Crystal & Space group & System & Functional & Remark & Result \\
\hline
Cs3TlAt4 & R-3m & (0001) surface & ML-r²SCAN+rVV10 & - & VBM depth below vacuum 4.91 eV \\
Ca$_2$NiSO$_6$ & P2$_1$/c, #14 & at 300 K & ML-r²SCAN+U & - & κ$_L$ (isotopically pure) 5.2 W/mK \\
KBaIn$_2$Te$_7$ & Cm, #8 & - & ML-HSE06 hybrid DFT & - & estimated energy band gap 0.24 eV \\
Sr$_2$Ce$_{14}$Pu$_7$Ni$_4$O$_{48}$ & P$\bar{1}$, #2 & - & ML-r²SCAN+U and HSE06 & - & ε$_s$ 22.8 \\
Ta$_{0.69}$Ca$_{0.17}$Ge$_{0.14}$O$_x$ glass & - & - & ML-r²SCAN with HSE06's shift & a learned potential made the glass; this method failed a lab check & estimated band gap energy by the Tauc method 4.81 eV \\
SrNiAgGe$_2$ & P4/nmm, #129 & - & ML-r2SCAN meta-GGA & - & heat of formation -0.42 eV atom⁻¹ \\
R$\bar{3}$m Al$_4$C$_3$(0001)/P$\bar{4}$m2 AlGaAs$_2$(100) [zincblende (110)] interface, lattice match 2 & - & - & ML-r²SCAN+rVV10 & this method failed a lab check & work of separation W$_{sep}$ 0.49 J/m2 \\
In$_{0.0625}$Al$_{0.625}$Ga$_{0.3125}$N/In$_{0.0625}$Al$_{0.0625}$Ga$_{0.875}$N heterostructure grown on Mg$_{0.3125}$Zn$_{0.6875}$O(0001) & - & - & ML-HSE06+SOC & this method failed a lab check & valence band discontinuity ΔE$_v$ (positive if higher in In$_{0.0625}$Al$_{0.625}$Ga$_{0.3125}$N) -0.32 eV \\